Within ML-r2SCAN meta-GGA, Ba2 Hf2 O8 Ti1 in #100 is found to have an ε∞ (r2SCAN) of 4.13.

Within ML-r2SCAN meta-GGA, As4 Ca1 Fe2 Sr3 in #1 is found to have a formation energy from the elements of -1.02 eV per atom.